ML estimates for possibly hypothetical materials (not first-principles results)

Formula  Symmetry  Functional  Remark  Result
La4TiSnBi8  P4mm  ML-r²SCAN+rVV10  -  formation enthalpy -0.76 eV per atom
Dy4Si6NiSb2Ru3  P-62m  ML-r2SCAN meta-GGA  4f levels left out  estimated band gap 0.00 eV